Calculated results with some random noise added

β-Si3N4, C on N's site next to interstitial H; approximate HSE06; transition level above valence band (0/-2) 4.66 eV
3C-SiC, boron replacing a carbon atom next to boron in place of one carbon atom; approximate HSE06; thermodynamic charge transition level (-1/-2) from the valence band 1.48 eV
wurtzite AlN (P63mc), B at a site normally held by Al directly beside the B-on-Al substitution; approximate HSE06 (remark: some electrons of B_Al–B_Al(-2) may be the host's own); ε(0/-2) − E_V 5.16 eV
β-Ga2O3 (C2/m), magnesium atom occupying a gallium site next to nitrogen replacing an oxygen atom; approximate HSE06; transition level above valence band (-1/-2) 2.84 eV
monoclinic ZrO2, Ge on Zr's site next to interstitial O; approximate HSE06; transition level above valence band (-2/-4) 4.01 eV
polar orthorhombic HfO2 (Pca21), Sc_Hf-Ta_Hf complex; approximate HSE06; transition level above valence band (-1/-2) 5.23 eV
SiGe, ordered as zinc blende (the real alloy is random), complex of a vacancy on the Si sublattice and C on the Si sublattice at nearest-neighbour separation; approximate HSE06 (remark: C_Si–v_Si(0) can rearrange into a lower defect; C_Si–v_Si can rearrange into a lower defect); 0/-1 level, VBM-referenced 0.68 eV
alpha-quartz SiO2 (P3221), complex of gallium on the silicon site and magnesium substituting for silicon; approximate HSE06; ε(-1/-2) − E_V 3.19 eV
diamond cubic Si, Au_Si-Ge_Si complex; approximate HSE06; E(0/-1) − E_VBM 1.03 eV
α-GaN, Mn_Ga-Sc_Ga pair; approximate HSE06; 0/-1 ionization level above the VBM 2 eV
wurtzite ZnO, single Mg atom replacing Zn and the Zn vacancy on neighbouring sites; approximate HSE06; (-1/-2) level measured from the valence band maximum 0.98 eV
sphalerite (ZnS), vacancy on the Zn site; approximate HSE06 (remark: the host may rearrange around v_Zn(+1)); transition level above valence band (+1/0) -0.25 eV
hafnon, HfSiO4, Al_Si substitution paired with a missing O atom; approximate HSE06; ε(-2/-3) referenced to the valence band edge 6.93 eV
HfZrO4 (Pc), La_Zr-Ta_Hf pair, an ordered alloy; approximate HSE06 (remark: the host may rearrange around La_Zr–Ta_Hf(+2)); transition level above valence band (+2/+1) 0.93 eV
ZrSiO4 (I41/amd), Al on Si's site next to interstitial H; approximate HSE06; thermodynamic charge transition level (0/-2) from the valence band 5.65 eV
diamond, S on C's site next to interstitial C; approximate HSE06 (remark: the host may rearrange around S_C–C_i(0); the host may rearrange around S_C–C_i(-1)); 0/-1 level, VBM-referenced 4.46 eV
sinoite (Si2N2O), F-on-O substitution and the N monovacancy on neighbouring sites; approximate HSE06 (remark: F_O–v_N(+4) may not be converged; F_O–v_N can rearrange into a lower defect; at or just beyond a band edge in HSE06); thermodynamic +4/+2 level above the valence band 0.37 eV
germanium, Si-on-Ge substitution directly beside one H atom in an interstitial position; approximate HSE06; (+1/-1) level measured from the valence band maximum 0.37 eV
α-Al2O3 (R-3c), complex of substitutional Si on the Al site and an empty O lattice site at nearest-neighbour separation; approximate HSE06 (remark: Si_Al–v_O(-3) can rearrange into a lower defect; Si_Al–v_O can rearrange into a lower defect); energy of the -2/-3 transition above the valence band top 7.57 eV
zinc-blende GaAs, As on Ga's site next to S on As's site; approximate HSE06 (remark: at or just beyond a band edge in HSE06); energy of the +1/-1 transition above the valence band top 1.69 eV
zinc-blende AlAs (F-43m), Al vacancy; approximate HSE06 (remark: v_Al(+1) can rearrange into a lower defect; v_Al can rearrange into a lower defect); transition level above valence band (+1/0) 0.38 eV
hexagonal La2O3, Sr at a site normally held by La as a nearest neighbour of the Si-on-La substitution; approximate HSE06; position of the +1/0 level above the VBM 0.44 eV
bixbyite Sc2O3, Zr on Sc's site next to a vacancy of Sc; approximate HSE06 (remark: the host may rearrange around Zr_Sc–v_Sc(+2); the host may rearrange around Zr_Sc–v_Sc(+1)); thermodynamic charge transition level (+2/+1) from the valence band 0.94 eV
MgO (Fm-3m), boron in place of one magnesium atom paired with scandium on the magnesium site; approximate HSE06; ε(0/-1) referenced to the valence band edge 6.22 eV
bixbyite In2O3, Ga in place of one In atom next to a Ga atom occupying an In site; approximate HSE06; transition level above valence band (+1/0) 0.54 eV
alpha-quartz GeO2, Al-on-Ge substitution immediately neighbouring a vacant O site; approximate HSE06; position of the +1/0 level above the VBM 3.07 eV
molybdenite (MoS2) (P63/mmc), nearest-neighbor pair of a Ti_Mo substitution and P in place of one S atom; approximate HSE06 (remark: P_S–Ti_Mo(-3) may not be converged); -2/-3 ionization level above the VBM 1.03 eV